# A fitted model's guesses for known or invented materials (not calculations)

formula & functional & valence offset (film less substrate) [eV] \\
\hline
tetragonal InPS4(100) covered by rhombohedral NiBr2(0001) & ML-r²SCAN+rVV10 with HSE06 band edges & 0.15 \\